Machine-learning estimates, not calculations

Q: What does estimated r2SCAN+rVV10 give for LiPd(0001) on a Nb2AlC(10-10) substrate?
A: The W_sep is 2.5 J/m2.

Q: What does estimated r2SCAN+rVV10 give for cadmium diphosphide (100) on a cubic zinc sulfide (110) substrate?
A: The W_sep is 0.9 J/m2.

Task: estimate the estimated r2SCAN+rVV10 result for molybdenum phosphide (10-10) on a titanium carbide (100) substrate.
Answer: W_sep 1.8 J/m2

Q: What does estimated r2SCAN+rVV10 give for ZrW2(111) on a copper(111) substrate?
A: The W_sep is 4.2 J/m2.

Task: estimate the estimated r2SCAN+rVV10 result for iridium(111) on a gallium selenide (0001) [P63/mmc] substrate (remark: this method failed a lab check: work of separation).
Answer: W_sep 1 J/m2

Q: What does estimated r2SCAN+rVV10 give for P63/mmc Ti2AlN(0001) on P-3m1 TiTe2(0001)?
A: The W_sep is 2.3 J/m2.

Q: What does estimated r2SCAN+rVV10 give for P63/mmc Ti(10-11) on P-6m2 LiPd(10-10)?
A: The W_sep is 4.1 J/m2.

Task: estimate the estimated r2SCAN+rVV10 result for potassium(110)/α-cristobalite-structured silica(101) (remark: this method failed a lab check: a work of adhesion's change between two substrates).
Answer: W_sep 0.4 J/m2

Task: estimate the estimated r2SCAN+rVV10 result for I4/mmm TiGa3(112) on Pnma InSbS3(001) (remark: this method failed a lab check: work of separation).
Answer: W_sep 0.8 J/m2

Task: estimate the estimated r2SCAN+rVV10 result for chromium monoboride (010) on a vanadium monoboride (010) substrate.
Answer: W_sep 8.5 J/m2

Task: estimate the estimated r2SCAN+rVV10 result for nickel(100) on an indium(001) substrate.
Answer: W_sep 2.8 J/m2

Q: What does estimated r2SCAN+rVV10 give for P63/mmc Nb2GaC(0001) on Pa-3 PdAs2(111)?
A: The W_sep is 3.9 J/m2.

Task: estimate the estimated r2SCAN+rVV10 result for InGaP2(001) [zincblende (100)] on a copper indium oxide (11-20) substrate.
Answer: W_sep 1 J/m2

Task: estimate the estimated r2SCAN+rVV10 result for TiIr3(100) on a tungsten disulfide (0001) substrate (remark: this method failed a lab check: work of separation).
Answer: W_sep 1.8 J/m2

Q: What does estimated r2SCAN+rVV10 give for XeF3(11-1) on a Ba2ZrO4(001) substrate?
A: The W_sep is 0.9 J/m2.

Task: estimate the estimated r2SCAN+rVV10 result for magnesium(0001)/rutile-structured silica(100) (remark: this method failed a lab check: a work of adhesion's change between two substrates).
Answer: W_sep 0.5 J/m2

Task: estimate the estimated r2SCAN+rVV10 result for NiMnSb(100) on a niobium monoxide (100) substrate.
Answer: W_sep 4 J/m2

Task: estimate the estimated r2SCAN+rVV10 result for Fe(110) on HfO2(001) (baddeleyite structure) (remark: this method failed a lab check: a work of adhesion's change between two substrates).
Answer: W_sep 1.8 J/m2

Q: What does estimated r2SCAN+rVV10 give for P42/mnm V8N(110) on P-4m2 AlInAs2(100) [zincblende (110)] (remark: this method failed a lab check: work of separation)?
A: The W_sep is 2.9 J/m2.

Q: What does estimated r2SCAN+rVV10 give for zinc-blende boron nitride (111)B on a thallium antimony telluride (0001) substrate?
A: The W_sep is 0.5 J/m2.

Q: What does estimated r2SCAN+rVV10 give for R-3m CdCl2(0001) on R-3m RbDyO2(10-14)?
A: The W_sep is 0.3 J/m2.

Q: What does estimated r2SCAN+rVV10 give for F-43m CdS(110) on P21/c Ca3WO6(10-1)?
A: The W_sep is 1 J/m2.

Q: What does estimated r2SCAN+rVV10 give for ditungsten carbide (101) on a rhodium(111) substrate?
A: The W_sep is 4.9 J/m2.

Q: What does estimated r2SCAN+rVV10 give for molybdenum monoboride (001) on a zinc(0001) substrate?
A: The W_sep is 2.5 J/m2.

Task: estimate the estimated r2SCAN+rVV10 result for HoHg(110) on a titanium trialuminide (112) substrate.
Answer: W_sep 2.4 J/m2

Task: estimate the estimated r2SCAN+rVV10 result for indium(101)/Sn-ended zirconium tin carbide (0001) (remark: this method has passed no lab check, and failed one on pairs that react).
Answer: W_sep 1.4 J/m2

Q: What does estimated r2SCAN+rVV10 give for hafnium ditelluride (0001) on a LaMg2(111) substrate?
A: The W_sep is 1.2 J/m2.

Q: What does estimated r2SCAN+rVV10 give for Cmcm Hf3AlN(010) on P21/c LaTaO4(100) (remark: this method failed a lab check: work of separation)?
A: The W_sep is 1.7 J/m2.

Q: What does estimated r2SCAN+rVV10 give for Co2MnGa(100) on an AlInAs2(001) [zincblende (100)] substrate (remark: this method failed a lab check: work of separation)?
A: The W_sep is 2.3 J/m2.

Task: estimate the estimated r2SCAN+rVV10 result for Nb(110) on GeO2(100) (rutile structure) (remark: this method failed a lab check: a work of adhesion's change between two substrates).
Answer: W_sep 3.6 J/m2

Q: What does estimated r2SCAN+rVV10 give for Zr3Al3C5(0001) on a trinickel silicide (100) substrate?
A: The W_sep is 3.8 J/m2.

Task: estimate the estimated r2SCAN+rVV10 result for cerium(001)/dimolybdenum carbide (111) (remark: this method has passed no lab check, and failed one on pairs that react).
Answer: W_sep 3.7 J/m2